Surrogate-model predictions for known or invented materials:

1. Rb2SnBrCl2O in Pmm2, No. 25: ML-r2SCAN+rVV10 m_e* 0.97 m_e
2. BaCa2PdNF7 in R-3, No. 148: ML-hybrid DFT (HSE06) estimated energy gap 2.97 eV
3. RbSc3O5 (rubidium scandium oxide) in C2/m, No. 12: ML-r2SCAN+rVV10 B_0 106 GPa
4. Ni5Pd7 intermetallic in Pmm2, No. 25: ML-DFT (r2SCAN) ΔH_f 0.03 eV per atom
5. amorphous Si49La44Y7 oxide: ML-DFT (r2SCAN) (remark: a learned potential made the glass) E_form -3.38 eV per atom
6. a-Al2O3–Tl interface, interfacial oxygen 7 nm⁻²: ML-DFT (r2SCAN) (remark: a learned potential made the glass) unrelaxed work of adhesion 2.21 J m⁻²
7. molybdenum(V) oxide(1 1 0) in I-4, No. 82: ML-RPBE RPBE ΔE_ads(*O) -0.90 eV
8. Ni2Pt3 intermetallic in P-1, No. 2, (1 -2 0) surface: ML-DFT (r2SCAN) DFT-r2SCAN adsorption energy of atomic hydrogen -0.51 eV
9. film of Ni2Ge on diamond(111): ML-r2SCAN with HSE06 band edges (remark: this method failed a lab check) n-type barrier height 4.29 eV
10. BaHf0.75Ti0.25O3/YLuO3 interface (substrate: LaAl0.25Sc0.75O3(001)): an ML model of a dielectric-dependent hybrid + spin-orbit coupling (remark: this method failed a lab check) valence band offset E_v(BaHf0.75Ti0.25O3) − E_v(YLuO3) -0.64 eV
11. Sc4As3 in I4mm, (110) surface: ML-DFT-PBEsol vacuum work function 3.52 eV
12. NdGaSi in Imma, (011) surface: ML-DFT (r2SCAN) vacuum work function 3.02 eV